1. triclinic C8F10BMgO10 (P-1, #2): ML-r2SCAN+rVV10 bulk modulus 16.2 GPa
2. junction between Al0.9375Ga0.0625As0.5P0.5 and In0.0625Al0.625Ga0.3125Sb on a (001) In0.375Al0.625As substrate: ML-HSE06 + SOC (remark: this method failed a lab check) hole barrier from the first layer into the second -1.22 eV
3. tetragonal Zn2MoHf (P4/mmm, #123): ML-r2SCAN meta-GGA plasma frequency 4.39 eV
4. cubic NaSiC2 (F-43m, #216): ML-r2SCAN meta-GGA mean electron mass 0.60 m_e
5. wurtzite-derived Zn2PN3(100) deposited on hexagonal Al5C3N(0001): ML-r2SCAN+rVV10 with HSE06 band edges valence offset (film less substrate) -0.83 eV
6. orthorhombic Al2Tm5O2 (Imma, #74): ML-r2SCAN meta-GGA energy of formation -1.60 eV/atom
7. trigonal IrNbK6O8 (P312, #149), Ni_Ir, in the growth that favours it most: ML-r2SCAN with HSE06 band edges (remark: further charges may be stable) formation energy with Fermi level in mid gap 0.92 eV
8. triclinic Hg8Sn5Be4Ge10As12 (P-1, #2): ML-r2SCAN meta-GGA estimated band gap 0.00 eV
9. a-Ca0.8Al0.2O1.1/GaN: ML-r2SCAN with hybrid band edges (remark: a learned potential made the glass; this method failed a lab check) electron barrier 1.38 eV
10. junction between Zn0.0625Cd0.9375S and Al0.75Ga0.25As0.6875Sb0.3125 on a (001) InP substrate: ML-HSE06 + SOC (remark: this method failed a lab check) electron barrier from the first layer into the second 0.96 eV
11. triclinic BiAg13Al2Se3S8 (P1, #1), S_Al: ML-HSE06 hybrid DFT (remark: further charges may be stable) transition level above valence band (0/-1) 0.51 eV
12. ML Bi2Se3/ZrSiSe interface: ML-r2SCAN+rVV10 unrelaxed work of separation 0.29 J/m²